Estimated by a model fitted to DFT

- BaTiF6(01-12) on SiO2(001) [P41212]: estimated r2SCAN+rVV10 ideal work of separation (W_sep) 2 J/m2
- P-6m2 NbN(10-10) on Pm-3m YAg(110): estimated r2SCAN+rVV10 ideal work of separation (W_sep) 2.63 J/m2
- CrI3(0001) on GaS(0001): estimated r2SCAN+rVV10 ideal work of separation (W_sep) 0.2 J/m2
- Cmcm TaB(010) on P-6m2 ZrTe(11-20): estimated r2SCAN+rVV10 ideal work of separation (W_sep) 3.16 J/m2
- Ir(100) on Ti3SiC2(0001): estimated r2SCAN+rVV10 ideal work of separation (W_sep) 6.89 J/m2
- Fm-3m PbSe(100) on I-42m Ag2BaGeS4(001): estimated r2SCAN+rVV10 ideal work of separation (W_sep) 0.39 J/m2
- NiSi2(111) on Ta2GaC(0001): estimated r2SCAN+rVV10 ideal work of separation (W_sep) 3.95 J/m2
- Cd(0001)/Ta2Si(101) stack: estimated r2SCAN+rVV10 (remark: this method has passed no lab check, and failed one on pairs that react) separation work 2.06 J/m2
- ScNbO4(010) on In2O3(110): estimated r2SCAN+rVV10 ideal work of separation (W_sep) 1.3 J/m2
- Pt3Te4(0001) on BeSe(110): estimated r2SCAN+rVV10 (remark: this method failed a lab check: work of separation) ideal work of separation (W_sep) 0.25 J/m2
- FeNi(001) on Zr2Se(010): estimated r2SCAN+rVV10 ideal work of separation (W_sep) 3.22 J/m2
- Pb(100) on MgAl2O4(100): estimated r2SCAN+rVV10 (remark: this method failed a lab check: work of separation) ideal work of separation (W_sep) 0.83 J/m2